crystal & symmetry & method & result \\
\hline
PZrZn10 & Pmmm & ML-r2SCAN & dip reflectivity R_dip 55.4 % \\
Sr3Rh4Cd4 & Immm & ML-r2SCAN & fraction of incident sunlight absorbed by an opaque specimen 40.2 % \\
Rh5Pd & C2/m & ML-r2SCAN & lowest plasmon energy 8.2 eV \\
CuAuO & I4mm & ML-r2SCAN & −ε_1/ε_2 at 633 nm 0.09 \\